Machine-learning estimates, not calculations

| Crystal | Functional | Remark | Work of separation [J/m²] |
|---|---|---|---|
| P63/mcm Zr5Ge3(10-10) on Pnma SrSnO3(001) | surrogate r²SCAN+rVV10 | this method failed a lab check: work of separation | 4.18 |
| Pm-3m TbMg(110) on Pm-3m ScPt(110) | surrogate r²SCAN+rVV10 | - | 2.24 |
| InTe(100)/W₅Si₃(100) junction | surrogate r²SCAN+rVV10 | - | 1.57 |
| BaAg₂(011)/Tc(101̄0) junction | surrogate r²SCAN+rVV10 | - | 2.32 |
| Pm-3m Pd3Sn(100) on Pm-3m SrMg(110) | surrogate r²SCAN+rVV10 | - | 2.83 |
| Cu₃Al(001)/YSi(001) junction | surrogate r²SCAN+rVV10 | - | 2.2 |
| Fd-3m Ti2C(110) on Fddd Sc2Te3(001) | surrogate r²SCAN+rVV10 | this method failed a lab check: work of separation | 2.29 |
| I4/mmm TiGa3(101) on Cmcm Fe3Al2Si4(001) | surrogate r²SCAN+rVV10 | - | 3.2 |
| K(110) on Ti-ended Ti2SnC(0001) (211 MAX structure) | surrogate r²SCAN+rVV10 | this method has passed no lab check, and failed one on pairs that react | 0.92 |
| CrB₄(001)/PdF₄(010) junction | surrogate r²SCAN+rVV10 | this method failed a lab check: work of separation | 5.62 |
| BiO₂(100)/MgMoN₂(0001) junction | surrogate r²SCAN+rVV10 | - | 3.63 |
| NdPt₂(100)/Gd₂BiO₂(001) junction | surrogate r²SCAN+rVV10 | - | 3.22 |